Surrogate-model predictions for materials that may not exist (not first-principles results)

## Hg2O4Ti [R-3], neutral missing oxygen atom, O-rich
ML-r2SCAN meta-GGA results
energy of formation: 2.33 eV